Estimated by a model fitted to DFT

- tetragonal MoO2(100)/Fe(110) junction: ML-r2SCAN+rVV10 interfacial work of separation 2.6 J/m²
- Pm-3m PdCu3(111) on Fm-3m Pt(111): ML-r2SCAN+rVV10 interfacial work of separation 3.83 J/m²
- V-terminated V3Si(111)–Ir(111) interface: ML-r2SCAN+rVV10 (remark: this method has passed no lab check, and failed one on pairs that react) interfacial work of separation 5.44 J/m²
- P63/mmc C(0001) on P63/mcm Ti5Si3(0001): ML-r2SCAN+rVV10 interfacial work of separation 1.51 J/m²
- TmAu(100)/BaS3(001) junction: ML-r2SCAN+rVV10 (remark: this method failed a lab check: work of separation) interfacial work of separation 3.33 J/m²
- TlSbTe2(10-14)/Rb2CaH4(001) junction: ML-r2SCAN+rVV10 interfacial work of separation 0.33 J/m²
- Mo5Si3(101)/NbSb2(10-1) junction: ML-r2SCAN+rVV10 interfacial work of separation 2.31 J/m²
- AcOCl(001)/tetragonal GeO2(100) junction: ML-r2SCAN+rVV10 interfacial work of separation 0.91 J/m²
- SrNbO3(101)/MnPd(101) junction: ML-r2SCAN+rVV10 interfacial work of separation 2.38 J/m²
- CaGeN2(001)/tetragonal ZrO2(100) junction: ML-r2SCAN+rVV10 interfacial work of separation 2.09 J/m²
- LaPd3(111)/Ti3InN(100) junction: ML-r2SCAN+rVV10 interfacial work of separation 2.58 J/m²
- I4/mmm Bi2O2Se(103) on Pm-3m BaZrO3(110): ML-r2SCAN+rVV10 interfacial work of separation 1.33 J/m²
- Pm-3m RuAl(100) on P6/mmm MgB2(10-11): ML-r2SCAN+rVV10 interfacial work of separation 5.02 J/m²
- SrMoO3(110)–Ir(111) interface: ML-r2SCAN+rVV10 (remark: this method has passed no lab check, and failed one on pairs that react) interfacial work of separation 2.3 J/m²
- CaSnF6(11-20)/YPO4(110) junction: ML-r2SCAN+rVV10 interfacial work of separation 1.06 J/m²
- BaSO4(100)–Fe(110) interface: ML-r2SCAN+rVV10 (remark: this method failed a lab check: a work of adhesion's change between two substrates) interfacial work of separation 0.71 J/m²
- NbAu2(10-11)/TlBiS2(0001) junction: ML-r2SCAN+rVV10 (remark: this method failed a lab check: work of separation) interfacial work of separation 0.79 J/m²
- BaZrO3(110)/tetragonal BaTiO3(210) junction: ML-r2SCAN+rVV10 interfacial work of separation 1.54 J/m²
- Ni(111) on Ti2N(111) (anti-rutile structure): ML-r2SCAN+rVV10 (remark: this method has passed no lab check, and failed one on pairs that react) interfacial work of separation 3.71 J/m²
- C2/m NbTe2(20-1) on P-3m1 MgCl2(0001): ML-r2SCAN+rVV10 (remark: this method failed a lab check: work of separation) interfacial work of separation 0.22 J/m²
- LuMg(111)/SrF2(111) junction: ML-r2SCAN+rVV10 (remark: this method failed a lab check: work of separation) interfacial work of separation 0.79 J/m²
- Ti2AlC(0001)/YCu5(11-21) junction: ML-r2SCAN+rVV10 interfacial work of separation 3.57 J/m²
- Pnma ZrPtGe(001) on Pm-3m BaSnO3(100): ML-r2SCAN+rVV10 (remark: this method failed a lab check: work of separation) interfacial work of separation 2.15 J/m²
- P63/mmc Er(10-10) on Pnma FeB(110): ML-r2SCAN+rVV10 interfacial work of separation 3.52 J/m²
- Pm-3m CsCl(100) on Pm-3m BaSnO3(100): ML-r2SCAN+rVV10 interfacial work of separation 0.61 J/m²
- Si2N2O(110)/MgTi2O5(001) junction: ML-r2SCAN+rVV10 interfacial work of separation 2 J/m²
- Fm-3m Pd(100) on Fm-3m HgF2(100): ML-r2SCAN+rVV10 (remark: this method failed a lab check: work of separation) interfacial work of separation 1.95 J/m²
- CuAlTe2(110)/rhombohedral GeTe(11-20) junction: ML-r2SCAN+rVV10 interfacial work of separation 0.75 J/m²
- PdS2(001)/Cu2ZnSnS4(001) junction: ML-r2SCAN+rVV10 interfacial work of separation 0.55 J/m²
- P4/nmm PaAs2(001) on Pnma NiGe(001): ML-r2SCAN+rVV10 interfacial work of separation 1.35 J/m²
- TeO2(101)–Al(001) interface: ML-r2SCAN+rVV10 (remark: this method failed a lab check: a work of adhesion's change between two substrates) interfacial work of separation 1.84 J/m²
- Y5Ge3(0001)/Tc(0001) junction: ML-r2SCAN+rVV10 interfacial work of separation 3.14 J/m²